Approximate values: calculated results with some random noise added.

For migration of the Cr interstitial in Si (silicon) (+1 charge state, unpaired electrons: 5), approximate r2SCAN gives the migration barrier for 3D percolation as 1.05 eV.
Estimated conduction band offset (top layer relative to the bottom layer) for 1L-WSeS/1L-In2Se3-oct (approximate r2SCAN+rVV10 with HSE06 band edges): about 1.4 eV.
Our approximate r2SCAN estimate of the energy required to form a vacancy for V_Ir-mediated Pt_Ir diffusion in Ir (iridium) is 1.24 eV.
For Te substituting for As paired with a vacancy on the Ga sublattice (TeAs–VGa) in CuAu-type In0.5Ga0.5As (an ordered alloy) (remark: v_Ga can rearrange into a lower defect), we find the approximate HSE06 association energy (neutral pair from neutral constituents, isolated defects minus complex) to be 1.8 eV.
As for Sb replacing P at the interface between In0.5Al0.5P and the In0.5Ga0.5P(001) substrate (0.78×10¹⁴ per cm²), the change in the band offsets of In0.5Al0.5P relative to In0.5Ga0.5P with approximate r2SCAN comes out at -0.01 eV.
The entry for F substituting for O paired with N substituting for O (FO–NO) in HfO2 (hafnium oxide) (Pca2_1) records the approximate r2SCAN lowest total energy found for defects 3.36 Å apart minus that of the nearest pair in the 0 charge state as about 0.01 eV.
Density functional theory with approximate r2SCAN puts the lowest total energy found for defects 5.37 Å apart minus that of the nearest pair in the +2 charge state for F substituting for O paired with F substituting for O (FO–FO) in rhombohedral perovskite lanthanum aluminate at about -0.04 eV.
For the unrelaxed work of separation of a film of MgNi on Al2O3 (remark: a learned potential made the glass), approximate r2SCAN yields about 1.39 J/m^2.
Q: What is the approximate r2SCAN (VASP, unrelaxed) electron Schottky barrier shift ΔφBn for the S dopant occupying void site 3, surrounded by 3 Ti, 1 Ge and 3 Si atoms, in the film of amorphous-Ti0.50(Si,Ge)0.50-on-Si0.5Ge0.5 contact sample 10? A: 0.0 eV.
The approximate HSE06 (Ansatz, unrelaxed) bulk-to-site segregation energy for the arsenic impurity occupying germanium site 6 in plane 4, surrounded by 2 Ge and 2 Si, at an amorphous Ti0.50(Si,Ge)0.50 contact on Si0.5Ge0.5 (wide sample 6) is about -0.62 eV.
Approximate r2SCAN (VASP, relaxed, spin orbit: False) puts the electron Schottky barrier shift ΔφBn for In substituting for Si in plane 3 (site 1, 4 Si neighbors) at the a-Ni0.50Si0.50/Si interface, sample 3 at 0.16 eV.
For InOBr on phosphorene, the conduction band offset (top layer relative to the bottom layer) at the approximate r2SCAN+rVV10 with HSE06 band edges level of theory is -0.1 eV.
Using approximate r2SCAN, we find that the segregation energy from bulk In0.25Ga0.75As for F as an interstitial at the interface of In0.25Ga0.75As on GaAs(001) (1.56×10¹⁴ per cm²) is -0.1 eV.
The approximate HSE06 prediction for the metastable (+2/+1) double donor level above the valence band of F substituting for O paired with F substituting for O (FO–FO) in α-alumina (R-3c) is 6.57 eV.
Method: approximate r2SCAN+rVV10 with HSE06 band edges; property: conduction band offset (film relative to the substrate); structure: orthorhombic CoAsS (010) on cubic ZnSe (100); value: -0.19 eV.
For the upper limit of the migration energy for three-dimensional diffusion of migration of the Ru interstitial in YF3 (yttrium fluoride) (Pnma, orthorhombic, +1 charge state, unpaired electrons: 1), approximate r2SCAN yields 2.4 eV.
Based on approximate r2SCAN, the segregation energy from bulk Si0.75Ge0.25 for Zn_Ge or Zn_Si at the Si0.75Ge0.25/Si(001) interface (0.84×10¹⁴ per cm²) (remark: the alloy is an ordered stand-in) is estimated at about 0.11 eV.
